# Values estimated by a neural network for real and hypothetical materials (not calculations)

Within ML-r2SCAN meta-GGA, Au1 F6 Li1 (R-3, No. 148) is found to have an effective mass of a hole (m*_h) of 5 m_e.

Ca1 Na2 Sn1 Te4 (I-42m, No. 121) was studied in ML-r²SCAN+rVV10, where its effective mass of a hole (m*_h) equals 0.8 m_e.

Al1 Be1 In1 O7 Sn2 (C2/m, No. 12) was studied in ML-r2SCAN meta-GGA, where its effective mass of a hole (m*_h) equals 1.7 m_e.

Ca2Al2O5 (P3) was studied in ML-r²SCAN+rVV10, where its effective mass of a hole (m*_h) equals 2.5 m_e.

B1 Fe1 H2 Mg1 O10 P2 (C2/c, No. 15) was studied in ML-r²SCAN+U, where its effective mass of a hole (m*_h) equals 7 m_e.

Within ML-r²SCAN+rVV10, Sb2 Te3 (I-42d, No. 122) is found to have an effective mass of a hole (m*_h) of 0.20 m_e.

Eu1 F6 Ga1 Hf1 (C2, No. 5) was studied in ML-r2SCAN meta-GGA, where its effective mass of a hole (m*_h) equals 26 m_e.

Within ML-r²SCAN+rVV10, C18H14B2O4S (Cm, No. 8) is found to have an effective mass of a hole (m*_h) of 7 m_e.

CsRbSr2Br6 (P63) was studied in ML-r²SCAN+rVV10, where its effective mass of a hole (m*_h) equals 7 m_e.

Within ML-r²SCAN+rVV10, C14H8N2O2 (P21/c) is found to have an effective mass of a hole (m*_h) of 5 m_e.

Within ML-r2SCAN meta-GGA, Cs1 Mg1 N1 O4 (Pna2_1, No. 33) is found to have an effective mass of a hole (m*_h) of 11 m_e.

Within ML-r²SCAN+rVV10, Ca4 Ce1 S3 Se3 (Cmc2_1, No. 36) is found to have an effective mass of a hole (m*_h) of 1.6 m_e.

O12 Sn2 Ti5 (P2_1/m, No. 11) was studied in ML-r²SCAN+U, where its effective mass of a hole (m*_h) equals 2.6 m_e.

Within ML-r²SCAN+rVV10, Ra2Ba2O(O2)3 (P4/m) is found to have an effective mass of a hole (m*_h) of 3 m_e.

Within ML-r2SCAN meta-GGA, KBaHfWO5N (Imm2) is found to have an effective mass of a hole (m*_h) of 1.3 m_e.

Within ML-r²SCAN+U+rVV10, Gd1 Hg1 Nd1 O4 (P2_12_12_1, No. 19) is found to have an effective mass of a hole (m*_h) of 4 m_e.

Within ML-r2SCAN meta-GGA, As9 Cs3 Rh2 (P6_3/mmc, No. 194) is found to have an effective mass of a hole (m*_h) of 1.1 m_e.

Within ML-r²SCAN+U+rVV10, Al2 Cl12 Co2 Cs1 Rb1 (P2_1/m, No. 11) is found to have an effective mass of a hole (m*_h) of 14 m_e.

Within ML-r²SCAN+U, Ca2 Np1 O6 Sc1 (C2/m, No. 12) is found to have an effective mass of a hole (m*_h) of 10 m_e.

Within ML-r²SCAN+rVV10, Cl4 K1 Na1 Sr1 (P1, No. 1) is found to have an effective mass of a hole (m*_h) of 5 m_e.

Within ML-r2SCAN meta-GGA, Ag1 S2 Sb1 (C2/c, No. 15) is found to have an effective mass of a hole (m*_h) of 1.2 m_e.

Cl8 Co2 Cs1 Rb1 (P-1, No. 2) was studied in ML-r²SCAN+U+rVV10, where its effective mass of a hole (m*_h) equals 9 m_e.

MgBe4N4 (R-3m) was studied in ML-r2SCAN meta-GGA, where its effective mass of a hole (m*_h) equals 1.2 m_e.

Ba1 Bi4 O12 Sr3 (P1, No. 1) was studied in ML-r2SCAN meta-GGA, where its effective mass of a hole (m*_h) equals 0.9 m_e.

Within ML-r2SCAN meta-GGA, Ga1 Nb1 O4 (Pbcn, No. 60) is found to have an effective mass of a hole (m*_h) of 2.5 m_e.

Within ML-r2SCAN meta-GGA, Cl1 I1 Pd1 Te1 (P-1, No. 2) is found to have an effective mass of a hole (m*_h) of 1.0 m_e.

Within ML-r²SCAN+rVV10, TlPb2BiO4 (P4mm) is found to have an effective mass of a hole (m*_h) of 1.1 m_e.

Within ML-r2SCAN meta-GGA, Ir1 Nd6 O12 (R-3, No. 148) is found to have an effective mass of a hole (m*_h) of 8 m_e.

Ba3 O5 Sc2 Se1 (P4/mmm, No. 123) was studied in ML-r2SCAN meta-GGA, where its effective mass of a hole (m*_h) equals 1.1 m_e.

Au1 Fe1 O6 W1 (Pc, No. 7) was studied in ML-r²SCAN+U, where its effective mass of a hole (m*_h) equals 2.9 m_e.

CsAu(H3)4 (P21/m) was studied in ML-r2SCAN meta-GGA, where its effective mass of a hole (m*_h) equals 1.5 m_e.

Within ML-r²SCAN+U, F6 Mg1 Na2 Ni1 (P-4m2, No. 115) is found to have an effective mass of a hole (m*_h) of 13 m_e.